Surrogate-model predictions for known or invented materials (not simulated directly):

With ML-r2SCAN+rVV10 with HSE06 band edges, we obtain for the interface between lead(001) and beryllium oxide (11−20) (wurtzite structure) a φ_Bn of 4.71 eV.